Estimated by a model fitted to DFT

Compound	Symmetry	System	Theory	Remark	Result
HfSiO$_4$	I4$_1$/amd	(Cu$_{\mathrm{Si}}$ + N$_{\mathrm{O}}$) complex	estimated HSE06	shallow levels aren't counted	(1+/0) defect level above the top of the valence band 2.3 eV
monoclinic ZrO2	P21/c	S on O's site next to Ta on Zr's site	estimated HSE06	-	complex binding energy for (S$_{\mathrm{O}}$–Ta$_{\mathrm{Zr}}$) (q = +3) formed from S$_{\mathrm{O}}$ (q = +2) + Ta$_{\mathrm{Zr}}$ (q = +1) (positive if bound) -0.34 eV
garnet Al$_5$Y$_3$O$_{12}$	Ia$\bar{3}$d	Fe hopping between interstitial positions, q=+2	surrogate r2SCAN	-	migration barrier 0.76 eV
β-Si$_3$N$_4$	-	(Ga$_{\mathrm{Si}}$ + Li$_{\mathrm{Si}}$) complex	ML-HSE06	shallow levels aren't counted	(1-/2-) defect level above the top of the valence band 1.58 eV
ZnGaInO$_4$	P2/m	(Al$_{\mathrm{Ga}}$ + Mg$_{\mathrm{Ga}}$) complex, ordered mixed crystal	ML-predicted HSE06	-	complex binding energy for neutral defects (positive if bound) 0.06 eV
3C-SiC	F$\bar{4}$3m	Sc hopping between interstitial positions, q=+1	estimated HSE06	-	migration barrier 2.14 eV
InP	-	(F$_{\mathrm{P}}$ + Cr$_{\mathrm{i}}$) complex	ML-estimated HSE06	-	complex binding energy for (F$_{\mathrm{P}}$–Cr$_{\mathrm{i}}$) (q = +1) formed from F$_{\mathrm{P}}$ (q = 0) + Cr$_{\mathrm{i}}$ (q = +1) (positive if bound) 0.85 eV
fluorite-type NiSi$_2$	Fm$\bar{3}$m	vacancy-mediated Ti diffusion on the Si sublattice	ML-estimated r2SCAN	-	migration barrier 1.87 eV
rutile GeO2	P42/mnm	W on Ge's site next to interstitial Cl	ML-HSE06	-	complex binding energy for (W$_{\mathrm{Ge}}$–Cl$_{\mathrm{i}}$) (q = -1) formed from W$_{\mathrm{Ge}}$ (q = 0) + Cl$_{\mathrm{i}}$ (q = -1) (positive if bound) 0.95 eV
monoclinic Ga$_2$O$_3$	-	(Mo$_{\mathrm{Ga}}$ + O$_{\mathrm{i}}$) complex	ML-estimated HSE06	-	complex binding energy for neutral defects (positive if bound) 1.49 eV
GaN	-	(Lu$_{\mathrm{Ga}}$ + Ta$_{\mathrm{Ga}}$) complex	ML-HSE06	-	complex binding energy for (Lu$_{\mathrm{Ga}}$–Ta$_{\mathrm{Ga}}$) (q = 0) formed from Lu$_{\mathrm{Ga}}$ (q = 0) + Ta$_{\mathrm{Ga}}$ (q = 0) (positive if bound) 0.28 eV
Si$_2$N$_2$O	Cmc2$_1$	(Sr$_{\mathrm{Si}}$ + V$_{\mathrm{Si}}$) complex	ML-predicted HSE06	-	complex binding energy for (Sr$_{\mathrm{Si}}$–V$_{\mathrm{Si}}$) (q = -5) formed from Sr$_{\mathrm{Si}}$ (q = -2) + V$_{\mathrm{Si}}$ (q = -3) (positive if bound) -1.18 eV
cubic BAs	F$\bar{4}$3m	(F$_{\mathrm{As}}$ + Si$_{\mathrm{B}}$) complex	ML-HSE06	shallow levels aren't counted	(2+/1+) defect level above the top of the valence band 0.01 eV
monoclinic HfO$_2$	P2$_1$/c	(Be$_{\mathrm{Hf}}$ + N$_{\mathrm{i}}$) complex	surrogate HSE06	-	complex binding energy for neutral defects (positive if bound) 4.81 eV
wurtzite AlN	P63mc	Ba on Al's site next to interstitial Cr	ML-estimated HSE06	-	complex binding energy for (Ba$_{\mathrm{Al}}$–Cr$_{\mathrm{i}}$) (q = +1) formed from Ba$_{\mathrm{Al}}$ (q = -1) + Cr$_{\mathrm{i}}$ (q = +2) (positive if bound) 1.88 eV
ZnO	-	(V$_{\mathrm{O}}$ + Mn$_{\mathrm{i}}$) complex	surrogate HSE06	-	complex binding energy for (V$_{\mathrm{O}}$–Mn$_{\mathrm{i}}$) (q = 0) formed from V$_{\mathrm{O}}$ (q = 0) + Mn$_{\mathrm{i}}$ (q = 0) (positive if bound) 0.62 eV